Rough figures, taken from calculations and perturbed at random

wurtzite AlN [P63mc], Ga on Al's site next to Zr on Al's site by approximate HSE06 hybrid DFT -> pair binding energy (EF = Ev + Eg/2, positive if bound) -0.55 eV
wurtzite GaN, Ca–Ga complex (Ca_Ga–Ga_i) by approximate HSE06 hybrid DFT -> pair binding energy (p-type limit, EF = Ev, positive if bound) 2.77 eV
monoclinic HfO2, Si–Si complex (SiHf–SiHf) by approximate HSE06 hybrid DFT -> pair binding energy ((Si_Hf-Si_Hf)• formed from Si_Hf× + Si_Hf•, positive if bound) 1.21 eV
α-Al2O3 [R-3c], La on Al's site next to interstitial H by approximate HSE06 hybrid DFT -> pair binding energy ((La_Al-H_i)′ formed from La_Al× + H_i′, positive if bound) 0.33 eV
hexagonal La2O3 [P-3m1], Ge on La's site next to Ge on La's site by approximate HSE06 hybrid DFT (remark: the host may rearrange around Ge_La–Ge_La(+3)) -> pair binding energy ((Ge_La-Ge_La)••• formed from Ge_La• + Ge_La• + h⁺, positive if bound) 0.09 eV
diamond cubic Si, In–N complex (InSi–NSi) by approximate HSE06 hybrid DFT -> pair binding energy (EF = Ev + Eg/2, positive if bound) 1.69 eV
α-quartz SiO2, Sn–K complex (Sn_Si–K_i) by approximate HSE06 hybrid DFT (remark: the host may rearrange around Sn_Si–K_i(-1); the host may rearrange around K_i(-1)) -> pair binding energy ((Sn_Si-K_i)′ formed from Sn_Si× + K_i′, positive if bound) 4.4 eV
4H-SiC [P63mc, #186], B–O complex (B_C–O_i) by approximate HSE06 hybrid DFT -> pair binding energy ((B_C-O_i)′ formed from B_C′ + O_i×, positive if bound) 0.59 eV
rock-salt MgO, N–N complex (NO–NO) by approximate HSE06 hybrid DFT -> pair binding energy ((N_O-N_O)′′ formed from N_O′ + N_O′, positive if bound) -0.17 eV
baddeleyite (ZrO2), Ga–Ta complex (GaZr–TaZr) by approximate HSE06 hybrid DFT -> pair binding energy (EF = Ev + Eg/2, positive if bound) 0.33 eV
monoclinic InGaZnO4 [P2/m, #10], Al–N complex (AlZn–NO), ordered alloy phase by approximate HSE06 hybrid DFT -> pair binding energy ((Al_Zn-N_O)× formed from Al_Zn• + N_O′, positive if bound) 1.02 eV
bixbyite In2O3 [Ia-3, #206], Ge–Mo complex (GeIn–MoIn) by approximate HSE06 hybrid DFT -> pair binding energy (neutral defects, positive if bound) -0.81 eV
β-Ga2O3 [C2/m], Li on Ga's site next to S on O's site by approximate HSE06 hybrid DFT (remark: Li_Ga–S_O(+4) has rearranged away from the named sites; S_O(+4) may not be converged; the host may rearrange around S_O(+4)) -> pair binding energy ((Li_Ga-S_O)•••• formed from Li_Ga× + S_O••••, positive if bound) 6.08 eV
C [Fd-3m], Mg on C's site next to a vacancy of C by approximate HSE06 hybrid DFT (remark: Mg_C–v_C(-4) may not be converged) -> pair binding energy ((Mg_C-V_C)′′′′ formed from Mg_C′′ + V_C′′, positive if bound) 6.09 eV